Sr4AuZn3 (Pmm2) was studied in ML-r2SCAN meta-GGA, where its modulus of rigidity equals 12.2 GPa. Within ML-r2SCAN meta-GGA, Li2SrGeO4 (P3121) is found to have a modulus of rigidity of 52 GPa.